Estimates for ideal, clean interfaces

tetragonal Nb₃B₂ (110)/orthorhombic Ag₃Sn (001) stack / ML-predicted r²SCAN+rVV10 / work of separation 3 J/m²